Surrogate-model predictions

| compound | symmetry | case | method | remark | result |
|---|---|---|---|---|---|
| bixbyite Sc2O3 | - | Cl on the O sublattice with a single Sc vacancy as its nearest neighbour | estimated HSE06 | - | binding energy for all-neutral constituents 6.07 eV |
| zinc-blende CdTe | - | Ca replacing a Cd atom paired with Sc on the Cd site | estimated HSE06 | - | pair binding energy (Ca_Cd(0) + Sc_Cd(+1) → Ca_Cd–Sc_Cd(+1)) 0.04 eV |
| 4H-SiC | P63mc | complex of N at a site normally held by C and the Be_C substitutional defect at nearest-neighbour separation | ML-estimated HSE06 | - | energy lowering upon pairing, Be_C(0) + N_C(+1) → Be_C–N_C(+1) 0.46 eV |
| monoclinic ZrO2 | - | nearest-neighbor pair of Na replacing a Zr atom and Be at a Zr site | ML-estimated HSE06 | - | binding energy (positive if they attract) (Be_Zr(-2) + Na_Zr(-3) → Be_Zr–Na_Zr(-5)) -0.6 eV |
| diamond | - | nearest-neighbour configuration of a single H interstitial and Cl at an interstitial site | surrogate HSE06 | - | energy lowering upon pairing, Cl_i(+1) + H_i(0) → Cl_i–H_i(+1) 1.58 eV |
| o-HfO2 | Pca21 | 1NN complex of Be on the Hf sublattice with the Zr_Hf substitutional defect | ML-predicted HSE06 | shallow levels aren't counted | ε(0/-1) referenced to the valence band edge 1.37 eV |
| Hf0.5Zr0.5O2 in hafnia's polar orthorhombic form, with Hf and Zr in alternate (001) planes | - | Na replacing a Zr atom paired with Zn in place of one Hf atom | ML-estimated HSE06 | shallow levels aren't counted | transition level above valence band (-3/-5) 2.17 eV |
| bixbyite In2O3 | - | one S atom in place of a host O atom immediately neighbouring Co at an interstitial site | surrogate HSE06 | - | energy lowering upon pairing, S_O(+4) + Co_i(+3) → S_O–Co_i(+7) -2.85 eV |
| α-Al2O3 | - | Ba_Al-W_Al complex | surrogate HSE06 | - | binding energy associated with Ba_Al(-1) + W_Al(+1) → Ba_Al–W_Al(0) 0.69 eV |
| rutile SnO2 | - | one Br atom in place of a host O atom immediately neighbouring the C-on-O substitution | surrogate HSE06 | - | E_B (neutral) 1.53 eV |
| sinoite (Si2N2O) | - | substitutional N on the O sublattice next to substitutional Te on the N sublattice | ML-estimated HSE06 | - | binding energy (positive if they attract) (N_O(-1) + Te_N(-1) → N_O–Te_N(-2)) -0.19 eV |
| rock-salt MgO | - | B_Mg-K_i pair | surrogate HSE06 | - | neutral complex dissociation energy 1.78 eV |